ML-estimated average volume per atom of PrAuCu4 at 300 K: 15.64 Å³ per atom
ML-estimated average volume per atom of Gd2B5F21 at 300 K: 12.83 Å³ per atom
ML-estimated average volume per atom of Rb2Gd4Ag4Se9 at 300 K: 26.2 Å³ per atom
ML-estimated average volume per atom of LiCa3IrO6 at 300 K: 12.16 Å³ per atom